Crystal & Symmetry & System & Functional & Remark & Result \\
\hline
GaSi3 & P3, No. 143 & - & ML-r²SCAN & - & estimated E_gap 0.0 eV \\
K2MgH4 & Pbam & (010) surface & ML-r²SCAN & - & ionization potential (IP) 3.9 eV \\
LaAl0.75In0.25O3/YScO3 on YIn0.75Lu0.25O3(001) & - & - & an ML model of a dielectric-dependent hybrid + spin-orbit coupling & this method failed a lab check & conduction band offset of YScO3 with respect to LaAl0.75In0.25O3 0.5 eV \\
Pt3Zr3Sb4 & I-43d, No. 220 & oxygen dopant on an antimony site & an ML model of the study of a defect (r²SCAN, against HSE06's band edges) & further charges may be stable & mid-gap defect formation energy in the most favourable chemical-potential limit 4.1 eV \\
AlTeBr & Pnma, No. 62 & - & ML-r²SCAN and r²SCAN+rVV10 & - & low-frequency dielectric constant 7 \\
In0.4375Al0.5625As0.25P0.75/ZnSe heterojunction (substrate: Ge(001)) & - & - & ML-HSE06 + spin-orbit coupling & this method failed a lab check & valence band offset of In0.4375Al0.5625As0.25P0.75 with respect to ZnSe 0.3 eV \\
Zn3Co & P63/mmc, No. 194 & - & ML-r²SCAN & - & shear modulus of elasticity 48 GPa \\
GeSe3 bilayer (space group No. 151) & - & - & ML-r²SCAN+rVV10 & this method failed a lab check & work of separation W_sep 0.27 J/m2 \\